1. CaSnP₂O₈ (C2/m): ML-r²SCAN r2SCAN band gap without spin-orbit coupling 4.32 eV
2. La4PdZn3 (Pmm2): ML-r²SCAN lowest bare plasma energy over all polarisations 2.14 eV